Estimates, from a fitted model

Columns: ML-estimated formation enthalpy [eV/atom]; ML-estimated polycrystalline Young's modulus [GPa]; ML-estimated volume per atom [Å³]
CaCe$_2$Ta$_2$N$_6$ is -1.60 230 14.2
K$_2$TiBr$_6$ (potassium hexabromotitanate(IV)) is -1.70 19 31
K$_2$BiP$_2$O$_4$F$_7$ is -2.67 41 15.0
CaAlMnO4F is -3.00 180 10.9
Tl$_2$Se$_3$ (dithallium triselenide) is -0.23 24 28
Ag6CuO4 is -0.24 31 15.9
Ag2ZnGeSe4 (I-4) is -0.40 47 24
Sr2NiSeO6 is -2.12 120 12.0
Y$_2$FeCl$_3$O$_9$ is -1.50 59 15.1
HfBr$_4$ (hafnium(IV) bromide) is -1.58 17 33
Na2Se5 is -0.54 23 27
LiH$_2$F$_3$ is -2.20 34 8.9
LiAlH2CO5 is -2.07 77 9.3
Ho$_2$Te$_7$Sn$_2$ is -0.83 44 32
EuSn2 is -0.66 63 28
Ca$_3$SbCl$_3$ is -2.17 55 29
RbBrCl$_2$ is -1.22 13 32
europium orthotantalate is -3.44 200 12.6
Rb$_2$Si$_4$O$_9$ is -2.99 140 13.2
Yb2Pb2O7 is -2.29 180 13.4
TaNi5 is -0.25 260 11.8
RuH8O8 is -0.88 22 9.8
SbTe is -0.12 48 32
K2PbBr6 is -1.28 15 34